Estimates, from a fitted model

For each compound: ML-estimated second-order elastic constant C33 [GPa]; ML-estimated formation enthalpy [eV/atom]
Zn0.1In0.9N 240 -0.12
FeBrF 43.8 -1.6
TbAlGa4Ge2 127 -0.34
Tl3AsTe3 29.6 -0.22
RbZnBr3 26.9 -1.6
Co0.05Ti0.95 160 -0.04
Ca0.95Sr0.05IF 21.3 -3.0
K2.97Rb0.03NaCr2O8 63 -2.1
Li8HfO6 183 -2.5
FeSeO3 141 -1.2
LuFe2B2N 346 -0.76
GaBiTeS6 47.5 -0.34
Cu2ICl5 34.1 -0.56
Mn3As 172 -0.24
P0.05As0.95 55 0.01
Tl3Nb5O14 155 -2.5
Zn0.94Hg0.06F2 170 -2.6